Estimates for ideal, clean interfaces

HfO₂(001) (baddeleyite type) covered by Fe(110)
functional: ML-estimated r2SCAN+rVV10
remark: this method failed a lab check: a work of adhesion's change between two substrates
work of separation: 1.8 J/m²

tetragonal Pt₂Si(101)/tetragonal Ba₂HfS₄(110) interface
functional: ML-estimated r2SCAN+rVV10
remark: this method failed a lab check: work of separation
work of separation: 1.1 J/m²

Cd(0001) on Sr-ended SrSnO3(010) (orthorhombic perovskite structure)
functional: ML-estimated r2SCAN+rVV10
remark: this method failed a lab check: a work of adhesion's change between two substrates
work of separation: 0.7 J/m²

TiSi₂(111) [Fddd]/orthorhombic Y₃Ge₄(001) interface
functional: ML-estimated r2SCAN+rVV10
work of separation: 2 J/m²

rutile-type SnO₂(110) covered by Al₃Sc(111)
functional: ML-estimated r2SCAN+rVV10
remark: this method failed a lab check: a work of adhesion's change between two substrates
work of separation: 2.2 J/m²

Pm-3n Mo3Si(110) on Fm-3m NaF(100)
functional: ML-estimated r2SCAN+rVV10
remark: this method failed a lab check: work of separation
work of separation: 0.9 J/m²

cubic ScSe(100)/CsCl-type VTc(100) interface
functional: ML-estimated r2SCAN+rVV10
work of separation: 2.5 J/m²

P63/mmc Pm(0001) on Fddd TiSi2(010)
functional: ML-estimated r2SCAN+rVV10
work of separation: 2.7 J/m²

Fm-3m Pt(100) on P42/mnm CrO2(100)
functional: ML-estimated r2SCAN+rVV10
work of separation: 1.7 J/m²

rhombohedral BiI₃(0001)/trigonal CaI₂(0001) interface
functional: ML-estimated r2SCAN+rVV10
work of separation: 0.2 J/m²

Mo(110) on VSi-ended V3Si(001) (A15 structure)
functional: ML-estimated r2SCAN+rVV10
remark: this method has passed no lab check, and failed one on pairs that react
work of separation: 5.1 J/m²

trigonal MgI₂(0001)/zinc-blende BN(100) interface
functional: ML-estimated r2SCAN+rVV10
work of separation: 0.2 J/m²